Neural-network predictions for known or invented materials (not calculations)

ML-DFT-r2SCAN predicts that tetragonal SnSrY (space group I4/mmm, tetragonal) has a minimum unscreened ħω_p over polarizations of 0.7 eV.
ML-DFT-r2SCAN gives orthorhombic Al2Cu3Mn5 (space group Ibam, orthorhombic) a minimum unscreened ħω_p over polarizations of 2.5 eV.
ML-DFT-r2SCAN gives orthorhombic Co2Hf2Y (space group Immm, orthorhombic) a minimum unscreened ħω_p over polarizations of 2.5 eV.
ML-DFT-r2SCAN predicts that monoclinic Ga3La3Ni8 (space group C2/m, monoclinic) has a minimum unscreened ħω_p over polarizations of 2.2 eV.
ML-DFT-r2SCAN gives BSc2MgCu4 (space group I-4) a minimum unscreened ħω_p over polarizations of 3.6 eV.
ML-DFT-r2SCAN predicts that orthorhombic In5SbSc6 (space group Immm, orthorhombic) has a minimum unscreened ħω_p over polarizations of 3.2 eV.
ML-DFT-r2SCAN predicts that CaMnAlGa5Ge2Ir (space group I4/mmm) has a minimum unscreened ħω_p over polarizations of 2.7 eV.
ML-DFT-r2SCAN gives orthorhombic IrRh2Sc5 (space group Pbam, orthorhombic) a minimum unscreened ħω_p over polarizations of 2.1 eV.